Wherever a method is named below, the value is a machine-learned estimate of what it would give, not a calculation or measurement. Some random noise has been added.

As for Nb occupying one Si site next to substitutional Ga on the N site in Si2N2O (remark: all defects neutral), the defect-pair binding energy with estimated HSE06 comes out at 5.5 eV.
For a system consisting of a defect pair in cubic BN with interstitial Ta next to the V_N defect, the estimated HSE06 neutral binding energy (referenced to the two isolated neutral defects, positive if pairing is favoured) is 7.65 eV.
For P at a site normally held by Te adjacent to a single Ni adatom in monolayer MoTe2, we find the estimated HSE06 pair binding energy (energy of the isolated neutral defects minus that of the neutral pair) to be 0.9 eV.
Note that the estimated HSE06 defect-pair binding energy (all species neutral, positive for attraction) for the 1NN complex of the Ru_i defect with Pt at an interstitial site in La2O3 (P-3m1) is 1.3 eV.
We report the estimated HSE06 binding energy (cost of moving the two defects far apart, all species neutral) for the nearest-neighbour pair of an interstitial Al atom and Si on the Ga sublattice in InGaAs2 as -0.1 eV.
Estimated complex binding energy (sum of the two neutral formation energies minus that of the neutral pair) for the Cl interstitial paired with Sr occupying one In site at nearest-neighbour distance in InGaAs2 (estimated HSE06): 1.2 eV.
